Learned estimates of DFT results for known or invented materials (not simulated directly).

With ML-DFT-r2SCAN, we obtain for iron-tantalum-boron metallic glass (63 at.% Fe, 9 at.% Ta and 28 at.% B) (remark: a learned potential made the glass) a mass density (ρ) of 8.6 g/cm^3. Calculations on a-Ge-Zn-Ga-O (cation ratio Ge:Zn:Ga = 55:41:4) with ML-r2SCAN+rVV10 (remark: a learned potential made the glass) yield a mass density (ρ) of 4.8 g/cm^3. With ML-r2SCAN+rVV10, we obtain for amorphous Ge25Si10Te25Se40 (remark: a learned potential made the glass) a mass density (ρ) of 4.4 g/cm^3. With ML-r2SCAN+rVV10, we obtain for amorphous B/Ca-doped SiO$_2$ (13 cation % B and 5 cation % Ca) (remark: a learned potential made the glass) a mass density (ρ) of 2.2 g/cm^3. Calculations on a-IGTO (In:Sn:Ga = 54:29:17) with ML-r2SCAN+rVV10 (remark: a learned potential made the glass) yield a mass density (ρ) of 6.6 g/cm^3. Calculations on a-(Zn$_{0.53}$Ca$_{0.28}$Mg$_{0.19}$)O with ML-r2SCAN+rVV10 (remark: a learned potential made the glass) yield a mass density (ρ) of 4.2 g/cm^3. With ML-r2SCAN+rVV10, we obtain for amorphous barium-antimony-tellurium-selenium (35 at.% Ba, 26 at.% Sb, 13 at.% Te and 26 at.% Se) (remark: a learned potential made the glass) a mass density (ρ) of 5.4 g/cm^3. With ML-r2SCAN+rVV10, we obtain for a-In-P-Al-O (cation ratio In:P:Al = 54:29:17) (remark: a learned potential made the glass) a mass density (ρ) of 5.0 g/cm^3. With ML-r2SCAN+rVV10, we obtain for amorphous Ta78Al13Zr9 oxide (remark: a learned potential made the glass) a mass density (ρ) of 7.0 g/cm^3. With ML-r2SCAN+rVV10, we obtain for amorphous Y56Zr24Al20 oxynitride with 15% N (remark: a learned potential made the glass) a mass density (ρ) of 4.9 g/cm^3. Calculations on a-Si$_{24.4}$La$_{9.4}$Y$_{3.8}$O$_{50.6}$N$_{11.9}$ with ML-r2SCAN+rVV10 (remark: a learned potential made the glass) yield a mass density (ρ) of 4.0 g/cm^3. Calculations on amorphous niobium-silicon-antimony-tellurium (51 at.% Nb, 18 at.% Si, 8 at.% Sb and 23 at.% Te) with ML-r2SCAN+rVV10 (remark: a learned potential made the glass) yield a mass density (ρ) of 6.8 g/cm^3. Calculations on amorphous Ti55Si29Zr8Ta8 oxide with ML-r2SCAN+rVV10 (remark: a learned potential made the glass) yield a mass density (ρ) of 3.8 g/cm^3. With ML-r2SCAN+rVV10, we obtain for a-Li$_{30.3}$Zr$_{18.6}$O$_{48.5}$N$_{2.6}$ (remark: a learned potential made the glass) a mass density (ρ) of 4.1 g/cm^3. With ML-r2SCAN+rVV10, we obtain for amorphous Ga/Sn-doped ZnO (9 cation % Ga and 8 cation % Sn) (remark: a learned potential made the glass) a mass density (ρ) of 5.7 g/cm^3. Calculations on amorphous In43Sn34Zn20Ga3 oxide with ML-r2SCAN+rVV10 (remark: a learned potential made the glass) yield a mass density (ρ) of 6.6 g/cm^3. Calculations on amorphous In32Sn29Al28Sb11 oxide with ML-r2SCAN+rVV10 (remark: a learned potential made the glass) yield a mass density (ρ) of 5.9 g/cm^3. Calculations on iron-aluminum-cobalt metallic glass (62 at.% Fe, 21 at.% Al and 17 at.% Co) with ML-DFT-r2SCAN (remark: a learned potential made the glass) yield a mass density (ρ) of 6.8 g/cm^3. Calculations on amorphous germanium-tellurium-selenium-sulfur (12 at.% Ge, 6 at.% Te, 79 at.% Se and 3 at.% S) with ML-r2SCAN+rVV10 (remark: a learned potential made the glass) yield a mass density (ρ) of 4.3 g/cm^3. Calculations on amorphous Pt55Ti23Si22 oxide with ML-r2SCAN+rVV10 (remark: a learned potential made the glass) yield a mass density (ρ) of 5.9 g/cm^3. With ML-r2SCAN+rVV10, we obtain for amorphous Si47Al32Ga21 oxide (remark: a learned potential made the glass) a mass density (ρ) of 2.9 g/cm^3. Calculations on amorphous Ga-doped SnO$_2$ (12 cation % Ga) with ML-r2SCAN+rVV10 (remark: a learned potential made the glass) yield a mass density (ρ) of 6.5 g/cm^3. Calculations on amorphous Y43Zr29Hf28 oxynitride with 25% N with ML-r2SCAN+rVV10 (remark: a learned potential made the glass) yield a mass density (ρ) of 6.5 g/cm^3. Calculations on amorphous lanthanum-selenium-sulfur (3 at.% La, 24 at.% Se and 73 at.% S) with ML-r2SCAN+rVV10 (remark: a learned potential made the glass) yield a mass density (ρ) of 2.7 g/cm^3. With ML-DFT-r2SCAN, we obtain for lithium-zirconium metallic glass (88 at.% Li and 12 at.% Zr) (remark: a learned potential made the glass) a mass density (ρ) of 2.3 g/cm^3. With ML-r2SCAN+rVV10, we obtain for amorphous silicon-arsenic-tellurium (22 at.% Si, 6 at.% As and 72 at.% Te) (remark: a learned potential made the glass) a mass density (ρ) of 4.8 g/cm^3. With ML-DFT-r2SCAN, we obtain for amorphous Fe56B28Ta16 (remark: a learned potential made the glass) a mass density (ρ) of 9.6 g/cm^3. With ML-r2SCAN+rVV10, we obtain for amorphous Te56Nb37Zr7 oxide (remark: a learned potential made the glass) a mass density (ρ) of 5.1 g/cm^3. With ML-r2SCAN+rVV10, we obtain for a-Zn-In-Ge-O (cation ratio Zn:In:Ge = 46:37:17) (remark: a learned potential made the glass) a mass density (ρ) of 5.9 g/cm^3. With ML-r2SCAN+rVV10, we obtain for amorphous aluminum-arsenic-selenium (18 at.% Al, 19 at.% As and 63 at.% Se) (remark: a learned potential made the glass) a mass density (ρ) of 4.1 g/cm^3. With ML-r2SCAN+rVV10, we obtain for a-Si$_{27.9}$Zr$_{11.4}$O$_{24.9}$N$_{35.8}$ (remark: a learned potential made the glass) a mass density (ρ) of 3.7 g/cm^3. Calculations on iron-niobium-boron metallic glass (79 at.% Fe, 7 at.% Nb and 14 at.% B) with ML-DFT-r2SCAN (remark: a learned potential made the glass) yield a mass density (ρ) of 7.6 g/cm^3.